# Predictions of a model fitted to DFT for possibly hypothetical materials (not first-principles results)

Sc6V2Ni2GeO16 [P3m1, #156] by ML-r2SCANh -> formation enthalpy -3.1 eV per atom
I4/mmm In(001) on R-3 CaPdF6(01-12) by ML-r2SCAN+rVV10 with HSE06 band edges (remark: this method failed a lab check) -> ΦBn 0.8 eV
NiBi7S6 [R-3, #148], (3-2-12) facet by an ML model of the study of adsorption in HSE06 (starting from r2SCAN's structures) -> energy of hydrogen adsorption with the Heyd–Scuseria–Ernzerhof (HSE06) functional 0.1 eV
non-crystalline SiYOxNy (Si:Y = 97:3, O:N = 48:52) by ML-r2SCAN+rVV10 (remark: a learned potential made the glass) -> formation energy -1.9 eV per atom
orthorhombic GdAlO3 (100)/tetragonal SnO2 (110) by ML-r2SCAN+rVV10 with HSE06 band edges (remark: 4f levels left out) -> barrier height for holes going from GdAlO3 to SnO2 -0.3 eV
TiN(001) on SnO2(110) (rutile structure) by ML-r2SCAN+rVV10 (remark: this method failed a lab check) -> separation work 1.7 J m-2
Ir(001) on Si3N4(10−10) (α-silicon nitride structure) by ML-r2SCAN+rVV10 (remark: this method failed a lab check) -> separation work 3.1 J m-2
BaSr2Cu3O6 [P4/mmm] by ML-DFT-r2SCAN -> modulus of rigidity (G) 54 GPa